Approximate values from a learned model for real and hypothetical materials.

When Co<sub>4</sub>AgAl<sub>5</sub> intermetallic in P4/mmm, #123 is calculated with ML-r2SCAN, the electron-phonon resistivity at 300 K is 9 micro-ohm cm. When the cesium zirconium nitride Cs<sub>2</sub>ZrN<sub>3</sub> in P-3m1, #164 is calculated with ML-PBEsol + SOC, the electron-phonon resistivity at 300 K is 80 micro-ohm cm. When La<sub>4</sub>BiTeAs<sub>3</sub>Se in Cmmm, #65 is calculated with ML-PBEsol, the electron-phonon resistivity at 300 K is 39 micro-ohm cm. We ran ML-PBEsol on Be2B in R-3m and found that its electron-phonon resistivity at 300 K is 6 micro-ohm cm.